| Formula | Symmetry | Theory | Remark | Result |
|---|---|---|---|---|
| GeLi6O18Pb5Si4 | P1 | ML-DFT-HSE06 | - | predicted band gap 4.31 eV |
| I-42d ZnSiAs2(110) on I-42d CaGeN2(001) | - | ML-r²SCAN+rVV10 | this method failed a lab check | work of separation 1.67 J/m² |